formula & symmetry & case & method & remark & result \\
\hline
amorphous SiO$_2$ with a MgSr overlayer & - & - & ML-r2SCAN meta-GGA & a learned potential made the glass; this method failed a lab check & effective work function 2.91 eV \\
rhombohedral ScIn$_3$S$_6$ (scandium indium sulfide) & R3 & - & ML-r2SCAN meta-GGA & - & hole mass 1.30 m_e \\
monoclinic CH$_3$P$_4$CuO$_2$ & P2$_1$/c & - & ML-r²SCAN+rVV10 & - & energy of formation -0.55 eV per atom \\
KNbO3/YAl0.5Lu0.5O3 on La0.5Bi0.5ScO3(001) & - & - & an ML model of a dielectric-dependent hybrid with spin–orbit coupling & this method failed a lab check & hole barrier from the first layer into the second 0.05 eV \\
trigonal ZnSnN$_2$ (zinc tin nitride) & P3m1 & - & ML-r²SCAN, without spin-orbit coupling, over all directions & - & mean electron mass 0.144 electron masses \\
Ba4BeAg4Hg3S10 & P-1, #2 & at T = 300 K & ML-r2SCAN meta-GGA & - & isotopically pure lattice thermal conductivity 0.44 W/(m K) \\
triclinic C$_{20}$H$_{38}$N$_2$O$_8$ & P-1 & (100) face & ML-r2SCAN meta-GGA & - & ionization potential 5.41 eV \\
Au(111) on KCl(001) (rock salt structure) & - & - & ML-r²SCAN+rVV10 with HSE06 band edges & - & electron barrier 3.75 eV \\
MgSnGe2O6 & C2/c & - & ML-r2SCAN meta-GGA & - & predicted band gap 2.55 eV \\
Ho2CoPt3Rh2 & I4/mcm & - & ML-r2SCAN meta-GGA & - & mean linear thermal expansion at 300 K 10.2 ppm/K \\
monoclinic BaCaHf$_{14}$Hg$_2$O$_{32}$ & P2 & - & ML-HSE06 hybrid DFT & - & predicted band gap 4.10 eV \\
K2SnTe3 & Cmcm & - & ML-r²SCAN+rVV10 & - & energy of formation -0.79 eV per atom \\